Surrogate-model predictions (not simulated directly):

According to ML-r²SCAN+rVV10, monoclinic MoO₂(010) on a V₈N(100) substrate (remark: this method failed a lab check) has a work of separation per unit area of 4.5 J/m².